{"formula": "gold(111)/ML α-In2Se3 (octahedral indium down) junction", "xc": "ML-r²SCAN+rVV10", "Wad (unrelaxed) [J m⁻²]": 0.7}
{"formula": "Ta2Se/ML bismuth telluride junction", "xc": "ML-r²SCAN+rVV10", "Wad (unrelaxed) [J m⁻²]": 0.3}
{"formula": "lead(110)/ML MoSi2N4 junction", "xc": "ML-r²SCAN+rVV10", "Wad (unrelaxed) [J m⁻²]": 0.3}
{"formula": "hafnium nitride (100)/ML α-In2Se3 (tetrahedral indium down) junction", "xc": "ML-r²SCAN+rVV10", "Wad (unrelaxed) [J m⁻²]": 2.1}
{"formula": "monolayer PdSe2 on V(100)", "xc": "ML-r²SCAN+rVV10", "Wad (unrelaxed) [J m⁻²]": 6.5}
{"formula": "niobium diselenide/ML platinum diselenide junction", "xc": "ML-r²SCAN+rVV10", "Wad (unrelaxed) [J m⁻²]": 0.3}
{"formula": "graphite/ML MoSi2N4 junction", "xc": "ML-r²SCAN+rVV10", "Wad (unrelaxed) [J m⁻²]": 0.3}
{"formula": "monolayer InSe on Pb(111)", "xc": "ML-r²SCAN+rVV10", "Wad (unrelaxed) [J m⁻²]": 0.4}